ML-r2SCAN gives ScHf2F11 [Ibam] (300 K) a frequency ω at which the normalized cumulative κ_L reaches 90% of 302 cm⁻¹.

ML-r2SCAN+U predicts that Mn2PoW3O12 [P-62m] has a K/G of 2.21.